According to ML-HSE06 with spin–orbit coupling, Al0.6875Ga0.3125As0.5Sb0.5/MgS0.5Te0.5 on In0.5625Ga0.4375As(110) (remark: this method failed a lab check) has a hole barrier from Al0.6875Ga0.3125As0.5Sb0.5 into MgS0.5Te0.5 of 1.2 eV. According to ML-HSE06 with spin–orbit coupling, the In0.3125Ga0.6875As0.375Sb0.625/HgZnTe (Hg fraction 0.4375) interface grown on ZnTe(001) (remark: this method failed a lab check) has a hole barrier from In0.3125Ga0.6875As0.375Sb0.625 into Hg0.4375Zn0.5625Te of 0.2 eV. At the ML-HSE06 with spin–orbit coupling level, the ZnCdSe (Zn fraction 0.6875)/Zn0.75Mg0.25Se0.9375Te0.0625 interface grown on Zn0.875Cd0.125Se(001) (remark: this method failed a lab check) shows a hole barrier from Zn0.6875Cd0.3125Se into Zn0.75Mg0.25Se0.9375Te0.0625 of 0.1 eV. According to ML-HSE06 with spin–orbit coupling, the AlGaSb (Al fraction 0.75)/GaAsP (P fraction 0.75) interface grown on InAs(110) (remark: this method failed a lab check) has a hole barrier from Al0.75Ga0.25Sb into GaAs0.25P0.75 of 0.2 eV. According to ML-HSE06 with spin–orbit coupling, the Al0.3125Ga0.6875As0.4375Sb0.5625/AlGaAs (Al fraction 0.1875) interface grown on GaAs(001) (remark: this method failed a lab check) has a hole barrier from Al0.3125Ga0.6875As0.4375Sb0.5625 into Al0.1875Ga0.8125As of 0.7 eV. At the ML-HSE06 with spin–orbit coupling level, AlAs0.375Sb0.625/In0.5625Ga0.4375As0.5625Sb0.4375 on GaAs0.75P0.25(001) (remark: this method failed a lab check) shows a hole barrier from AlAs0.375Sb0.625 into In0.5625Ga0.4375As0.5625Sb0.4375 of -0.4 eV. At the ML-HSE06 with spin–orbit coupling level, the GaAsSb (Sb fraction 0.4375)/AlGaAs (Al fraction 0.5) interface grown on AlP0.8125Sb0.1875(110) (remark: this method failed a lab check) shows a hole barrier from GaAs0.5625Sb0.4375 into Al0.5Ga0.5As of 0.9 eV. According to ML-HSE06 with spin–orbit coupling, the InAsP (P fraction 0.875)/Al0.0625Ga0.9375As0.4375Sb0.5625 interface grown on InP(001) (remark: this method failed a lab check) has a hole barrier from InAs0.125P0.875 into Al0.0625Ga0.9375As0.4375Sb0.5625 of -0.8 eV. According to ML-HSE06 with spin–orbit coupling, the InGaP (In fraction 0.1875)/InP interface grown on InSb(001) (remark: this method failed a lab check) has a hole barrier from In0.1875Ga0.8125P into InP of 0.3 eV. According to ML-HSE06 with spin–orbit coupling, the Hg0.6875Zn0.1875Mg0.125S0.0625Te0.9375/CdMgTe (Cd fraction 0.5625) interface grown on CdTe(001) (remark: this method failed a lab check) has a hole barrier from Hg0.6875Zn0.1875Mg0.125S0.0625Te0.9375 into Cd0.5625Mg0.4375Te of 0.6 eV. At the ML-HSE06 with spin–orbit coupling level, Al0.8125Ga0.1875As0.125Sb0.875/Al0.4375Ga0.5625Sb on InAs(001) (remark: this method failed a lab check) shows a hole barrier from Al0.8125Ga0.1875As0.125Sb0.875 into Al0.4375Ga0.5625Sb of -0.3 eV. According to ML-HSE06 with spin–orbit coupling, the In0.3125Ga0.6875As0.75Sb0.25/In0.5Al0.5As0.875P0.125 interface grown on InP(001) (remark: this method failed a lab check) has a hole barrier from In0.3125Ga0.6875As0.75Sb0.25 into In0.5Al0.5As0.875P0.125 of 0.6 eV. According to ML-HSE06 with spin–orbit coupling, the AlAs/GaAsP (P fraction 0.625) interface grown on In0.375Al0.625P(001) (remark: this method failed a lab check) has a hole barrier from AlAs into GaAs0.375P0.625 of -0.4 eV. According to ML-HSE06 with spin–orbit coupling, the GeSn (Sn fraction 0.09375)/SiGe (Ge fraction 0.28125) interface grown on Ge(001) (remark: this method failed a lab check) has a hole barrier from Ge0.90625Sn0.09375 into Si0.71875Ge0.28125 of 0.6 eV. According to ML-HSE06 with spin–orbit coupling, Al0.875Ga0.125N/In0.125Al0.875N on GaN(10−10) (remark: this method failed a lab check) has a hole barrier from Al0.875Ga0.125N into In0.125Al0.875N of -0.1 eV. According to ML-HSE06 with spin–orbit coupling, Si0.15625Ge0.8125Sn0.03125/Si0.25Ge0.75 on Si(001) (remark: this method failed a lab check) has a hole barrier from Si0.15625Ge0.8125Sn0.03125 into Si0.25Ge0.75 of 0.2 eV.